Estimated by a model fitted to DFT

RuIn3 (101)/ZnSnAs2 (110) interface by ML-estimated r²SCAN+rVV10 -> work of separation 1.57 J/m²
Ca (111) bonded to Ti-terminated Ti2AlN (0001) by ML-estimated r²SCAN+rVV10 (remark: this method has passed no lab check, and failed one on pairs that react) -> work of separation 2.41 J/m²
Bi2Ru2O7 (111)/YGa2 (0001) interface by ML-estimated r²SCAN+rVV10 -> work of separation 4.58 J/m²
Pd3Sn (110)/LaSn3 (100) interface by ML-estimated r²SCAN+rVV10 -> work of separation 2.85 J/m²
PtAl (100)/Ta2Se (001) interface by ML-estimated r²SCAN+rVV10 -> work of separation 0.96 J/m²
ZnO (0001)A/CaO (100) interface by ML-estimated r²SCAN+rVV10 -> work of separation 1.38 J/m²
ZrPtGe (100)/HoS (100) interface by ML-estimated r²SCAN+rVV10 -> work of separation 2.27 J/m²
PrScO3 (001)/BP (110) interface by ML-estimated r²SCAN+rVV10 -> work of separation 1.7 J/m²
BaAg2 (112)/RuO2 (100) interface by ML-estimated r²SCAN+rVV10 -> work of separation 2.35 J/m²
Ti3SiC2 (0001)/AlNbO4 (001) interface by ML-estimated r²SCAN+rVV10 (remark: this method failed a lab check: work of separation) -> work of separation 2.36 J/m²
La2O2Se (01-11)/NaLuS2 (10-14) interface by ML-estimated r²SCAN+rVV10 -> work of separation 1 J/m²
P-4m2 InGaSb2(112) [zincblende (110)] on Fm-3m LiF(100) by ML-estimated r²SCAN+rVV10 -> work of separation 0.18 J/m²
ZrSiS (001)/tetragonal YSi2 (001) interface by ML-estimated r²SCAN+rVV10 -> work of separation 0.48 J/m²
C2/m MgV2O6(001) on Fddd RuGa2(001) by ML-estimated r²SCAN+rVV10 -> work of separation 1.31 J/m²
Yb (111)/body-centered cubic W (111) interface by ML-estimated r²SCAN+rVV10 -> work of separation 2.67 J/m²
monoclinic HfZrO4 (102) [ferroelectric hafnia (210)]/hexagonal GaN (11-20) interface by ML-estimated r²SCAN+rVV10 -> work of separation 1.64 J/m²
HfMo2 (110)/RbLaS2 (0001) interface by ML-estimated r²SCAN+rVV10 (remark: this method failed a lab check: work of separation) -> work of separation 0.45 J/m²
SrNbO3 (100)/LaCd (100) interface by ML-estimated r²SCAN+rVV10 -> work of separation 1.7 J/m²
P4/mbm V3B2(100) on Im-3m Fe(110) by ML-estimated r²SCAN+rVV10 -> work of separation 5.09 J/m²
Pm-3m ScRh3(110) on I-42d CuAlSe2(110) by ML-estimated r²SCAN+rVV10 (remark: this method failed a lab check: work of separation) -> work of separation 2.43 J/m²
IrO2 (110)/RbBr (110) interface by ML-estimated r²SCAN+rVV10 (remark: this method failed a lab check: work of separation) -> work of separation 0.96 J/m²
W (110) bonded to OsO2 (110) by ML-estimated r²SCAN+rVV10 (remark: this method has passed no lab check, and failed one on pairs that react) -> work of separation 3.98 J/m²
Mo (100)/HfIr3 (100) interface by ML-estimated r²SCAN+rVV10 -> work of separation 5.84 J/m²
P41212 SiO2(101) on R-3m CdCl2(0001) by ML-estimated r²SCAN+rVV10 -> work of separation 1.24 J/m²